Learned estimates of DFT results for materials that may not exist.

[ML-r²SCAN] tetragonal ZnIn7 [I4/mmm]: root-mean-square Fermi velocity = 14.3 ×10⁵ m/s